Output of a DFT surrogate:

Crystal	Symmetry	Theory	Bulk modulus B_0 [GPa]
KHf3Fe2Ni15As5	P3m1	ML-r²SCAN+D4	109
BaMg₃₀ZnO₃₂	R3	ML-r²SCAN+rVV10	162
Sr6FeCo5	Immm	ML-DFT (r2SCAN)	29.9
Ca7NiZn4	Cm	ML-DFT (r2SCAN)	28.6